Estimated by a model fitted to DFT

## BeO (P63mc), interstitial bismuth diffusion, wurtzite, charge +3
ML-estimated r2SCAN results
migration energy: 2.34 eV

## C (Fd-3m), interstitial Fe atoms with charge +1, diamond-cubic
estimated r2SCAN results
kinetic barrier to long-range diffusion: 1.29 eV

## ZnSe (F-43m), interstitial Zr atom carrying total charge +1, zinc-blende
ML-predicted r2SCAN results
migration barrier: 1.48 eV

## rutile SnO2, interstitially diffusing C in the 0 charge state
ML-predicted r2SCAN results
migration energy: 1.65 eV

## ZnO (P63mc), Ga substituting O and migrating via a O vacancy [+1], wurtzite
ML-predicted r2SCAN results
hopping barrier for long-range diffusion: 2.1 eV

## GaSb, interstitial C atom, q = -2, zinc-blende
surrogate r2SCAN results
kinetic barrier to long-range diffusion: 0.74 eV

## α-Al2O3, -1 state of vacancy-mediated Ta_Al (V_Al partner)
estimated r2SCAN results
activation energy for migration: 2.84 eV

## wurtzite GaN, interstitial Fe atoms [+3]
ML-estimated r2SCAN results
migration barrier: 1.49 eV